We used a machine-learned model to estimate what the named method would give for every value below; these are not calculations or measurements. Some random noise has been added.

We consider In(101) on HfN(001) (rock salt structure) with F at 3/4 monolayer coverage trapped beneath the film (remark: not checked against measurements), for which the ML-r2SCAN relaxed work of separation is 0.45 J/m².
Note on a single Ag atom replacing Ga next to N at an interstitial site in β-Ga2O3: binding energy (energy released when two neutral defects form a neutral pair) with ML-HSE06 is about 2.23 eV.
With exchange and correlation described by ML-r2SCAN, the work of adhesion (energy per area to part the interface into relaxed surfaces, leaving the impurity where the energy is lower) for bixbyite-type Y2O3(110) covered first with 12.6 S atoms per square nanometre and then with Cr(110) (remark: not checked against measurements) is 0.4 J/m².
The segregation energy per dopant atom obtained with ML-r2SCAN for the W interstitial at the Mg/Si(111) interface (remark: an idealized interface) is about -0.86 eV.
The relaxed separation work that ML-r2SCAN assigns to Co(0001) in contact with Pt-ended delafossite-type PtCoO2(0001) across an interface containing 2.1 F atoms per square nanometre (remark: not checked against measurements) is 3.80 J/m2.
ML-HSE06 puts the neutral-pair binding energy for the C_In substitutional defect paired with a single Y atom replacing In at nearest-neighbour distance in bixbyite In2O3 at 0.2 eV.
The table lists the ML-r2SCAN solute segregation energy (energy with the dopant at its preferred interface site less that with it in the semiconductor) for a single Mg atom replacing Ge sitting between the Sc (hcp) film and the Ge(001) surface (remark: an idealized interface) as -1.4 eV.
The table lists the ML-HSE06 binding energy (cost of moving the two defects far apart, all species neutral) for the Au adatom and the P_Mo substitutional defect side by side in monolayer MoTe2 as 2.3 eV.
Note that the ML-r2SCAN segregation energy for an interstitial S atom at an interface site in the ScSi/Ge(110) stack (remark: an idealized interface) is -3.1 eV.
